Machine-learning estimates, not calculations

Formula  Symmetry  Case  Theory  Result
monoclinic HfO2  P21/c  O interstitial beside Fe on the Hf site  ML-estimated HSE06  binding energy (positive if they attract) (Fermi level at the host's own trapped hole's level) -0.12 eV
4H-SiC  P63mc  single Ga atom replacing Si and the Bi_Si substitutional defect side by side  ML-predicted HSE06  binding energy (positive if they attract) (between neutral defects) 2.85 eV
HfZrO4  Pc  P_Hf substitution next to Sc substituting for Hf, an ordered alloy  ML-HSE06  complex binding energy, P_Hf(-3) + Sc_Hf(-1) → P_Hf–Sc_Hf(-4) -0.18 eV